compound  theory  remark  electron barrier [eV]
cubic TiW(100) [bcc (100)] on top of cubic CsAu(110)  ML-r2SCAN+rVV10 with HSE06 band edges  this method failed a lab check  -0.04
trigonal Ni2In3(0001) on top of tetragonal MgSiAs2(110)  ML-r2SCAN+rVV10 with HSE06 band edges  this method failed a lab check  0.84